Learned estimates of DFT results for possibly hypothetical materials (not first-principles results).

We ran ML-DFT-r2SCAN on orthorhombic GdO(110) in Cmcm and found that its workfunction is 2.93 eV.